Estimated by a model fitted to DFT

When the Si_O–Mn_Hf center in monoclinic hafnium dioxide is calculated with ML-DFT-HSE06 (remark: shallow levels aren't counted), the E(4-/5-) - E_VBM is 5.55 eV.
When the Cu_i–F_N center in gallium(III) nitride is calculated with surrogate DFT-HSE06 (remark: shallow levels aren't counted), the E(+/-) - E_VBM is 3.17 eV.
We ran ML-predicted DFT-HSE06 on the S_N–N_Al center in aluminum nitride (remark: shallow levels aren't counted) and found that its E(-/2-) - E_VBM is 4.05 eV.